Pt3Te4 (R-3m), Te migration by the vacancy mechanism, path: the easiest / ML-r²SCAN+rVV10 on a learned potential's paths / migration barrier 1.68 eV
a-Zn0.6Zr0.4O1.4 gate dielectric on MoS2 monolayer / ML-r²SCAN with hybrid band edges (remark: a learned potential made the glass; this method failed a lab check) / electron barrier 1.69 eV
trigonal O14 Pb3 Sn2 Te1 Zn3 (P321) / ML-HSE06 hybrid DFT / electronic permittivity 4.11
monoclinic Li2 Mg1 O2 (C2/m) / ML-r²SCAN and HSE06 / electronic permittivity 2.75
hexagonal Se4 V3 (P63/m) / ML-DFT-LDA / formation energy -0.83 eV per atom
monoclinic Cu1 P3 Si2 (Cc), N replacing P, under the most favorable growth conditions for the defect / ML-r²SCAN with HSE06 band edges (remark: further charges may be stable) / formation energy with Fermi level in mid gap 1.65 eV
Dion–Jacobson CsBiNb2O7 / ML-PBE0 (remark: without LO-TO splitting) / highest zone-center phonon frequency 949 cm⁻¹
Fe2B(001) on top of PtS(101) / ML-r²SCAN+rVV10 with HSE06 band edges (remark: this method failed a lab check) / electron barrier 0.72 eV
triclinic O16 Sr1 Ti8 (P-1) / ML-r²SCAN+U / estimated band gap 0.62 eV
orthorhombic Rb6 Se1 Te2 (Immm), (010) facet / ML-r2SCAN meta-GGA / surface energy 0.18 J/m²
tetragonal Bi1 K1 O12 Sr2 Ti4 (P4mm) / ML-HSE06 hybrid DFT / electronic permittivity 5.03
VNi2GePd (C2/m) / ML-r2SCAN meta-GGA / plasma frequency 2.41 eV
NbIr/F-terminated diamond(100) Schottky junction / ML-r2SCAN meta-GGA / interface energy -1.49 J/m²
Pt(111)–FeB-structured HfSi(111) interface / ML-r²SCAN+rVV10 (remark: this method failed a lab check) / work of separation 4.75 J/m²
hexagonal Ti (P63/mmc), dilute Ag impurity / ML-r2SCAN meta-GGA / heat of solution from its element 0.43 eV
monoclinic Ba1 F21 Ra2 V3 (C2/c) / ML-HSE06 hybrid DFT / electronic permittivity 2.43
amorphous Se-Sn-As (25 at.% Sn and 6 at.% As, balance Se) / ML-r²SCAN+rVV10 (remark: a learned potential made the glass) / density 4.83 g/cm³
trigonal Ca1 Mg6 Sr1 Ta10 (P-3m1) / ML-r2SCAN meta-GGA / estimated band gap 0.00 eV
I-42d CuAlTe2(110) on Pm-3n V3Ge(100) / ML-r²SCAN+rVV10 (remark: this method failed a lab check) / work of separation 2.11 J/m²
ScRh4Si2 (Pnma), (110) surface / ML-r2SCAN meta-GGA / work function 4.37 eV
YFe2Zn3 (P6/mmm) / ML-r2SCAN meta-GGA / shear modulus 54 GPa
orthorhombic Ga3 Ge1 O8 Tm1 (Cmce) / ML-HSE06 hybrid DFT (remark: 4f levels left out) / estimated band gap 4.58 eV
CuPd(110) on V2O5(001) (shcherbinaite structure) / ML-r²SCAN+rVV10 with HSE06 band edges / electron barrier 0.51 eV
tetragonal Cd1 Ce1 O8 V2 (I-4m2), neutral O vacancy defect, O-rich / ML-r²SCAN+U / formation energy 3.08 eV